Estimates, from a fitted model

For each compound: ML-estimated linear thermal expansion coefficient [10⁻⁶ K⁻¹]; ML-estimated average atomic volume [Å³]; ML-estimated bulk modulus [GPa]; ML-estimated formation enthalpy [eV/atom]
CaGa2GeS6 | 11, 22.0, 43.4, -1.10
Mn2Li2O3 | 15, 10.30, 109, -2.12
AgV4LaO12 | 5.8, 14.00, 74, -2.45
HfInHN | 12, 12.96, 117, -0.73
In2CdSiS6 | 9, 23.2, 39.3, -0.81
ScHo3H12 | 13, 9.09, 84, -0.61
Ga2LiO4 | 13, 10.19, 123, -2.24
NaBa2ClO6 | 26, 14.08, 72, -1.80
AgBeSb | 17, 18.04, 73, 0.00
CsS2 | 32, 34.1, 12.2, -0.86
SnBaN2 | 9, 18.14, 89, -0.52
Cu2Ho2S2O11 | 7.7, 12.23, 87, -2.21
RuTiS4 | 12, 17.48, 60, -1.00
Hf0.36Ta0.64C0.94 | 7.0, 11.47, 305, -0.92
Cu2Pt3O8 | 6.7, 11.25, 141, -0.67
Eu0.92F0.08VO4 | 5.7, 13.70, 123, -3.06
Ru2La2S7 [Fm-3m] | 12, 19.75, 93, -1.40
BaSi2Fe0.8Pb0.2O6 | 10, 13.93, 84, -2.92
B4Se3 | 9, 15.41, 58, -0.24
CePd6Te10 | 14, 24.2, 72, -0.53
RbDy(WO4)2 [C2/c] | 10, 13.51, 112, -2.70
Zr2OSb | 11, 17.71, 134, -1.88
CeC (cerium monocarbide) | 9, 18.91, 88, -0.47
W2EuRbS8 [C2/c] | 17, 25.5, 27.3, -1.01